{"compound": "B4 Ca2 Ni5", "space_group": "P3m1, #156", "method": "ML-r2SCAN", "formation energy [eV/atom]": -0.36}